| Crystal | Space group | Case | Functional | Remark | Result |
|---|---|---|---|---|---|
| hexagonal scandium bismuthide (ScBi) | P-6m2 | (30-31) facet | ML-PBEsol | - | surface formation energy 0.8 J/m^2 |
| LaIr2 on Ge(111) | - | - | ML-r2SCAN | - | interfacial energy γ 0.1 J/m^2 |
| trigonal RbHgTaBr₆ | P-31c | - | ML-r²SCAN+rVV10 | - | conduction-band effective mass 5 m_e |
| cubic YLa₁₂N₂₀ | I23 | (110) facet | ML-r2SCAN | - | surface formation energy 0.9 J/m^2 |
| orthorhombic barium azide (Ba(N₃)₂) | Fddd | Ba vacancy migration, ion charge: 2, path: the easiest | ML-r²SCAN on a learned potential's paths | - | Em 1.6 eV |
| Ni₃Ge/AlGaN₂(10-10) interface | - | - | ML-r²SCAN with HSE06 band edges | this method failed a lab check | electron barrier height 2.0 eV |
| Pd(111) on top of NbB(010) | - | - | ML-r²SCAN+rVV10 | this method failed a lab check | work of separation 4.9 J/m^2 |
| amorphous Nb53H24Si15N8 at 2.224 g/cm³ | - | - | ML-r²SCAN+rVV10 | a learned potential made the glass | modulus of elasticity in tension 174 GPa |